Surrogate-model predictions

wurtzite GaN, La_Ga-P_N pair
functional: estimated HSE
pairing energy (positive = bound) for neutral pair from neutral constituents: -0.38 eV

monoclinic HfO2 in P21/c, #14, In_Hf-Na_i pair
functional: estimated HSE
pairing energy (positive = bound) for neutral pair from neutral constituents: 5.45 eV

sapphire (Al2O3), Mg_Al-S_O pair
functional: ML-predicted HSE
pairing energy (positive = bound) for neutral pair from neutral constituents: 1.74 eV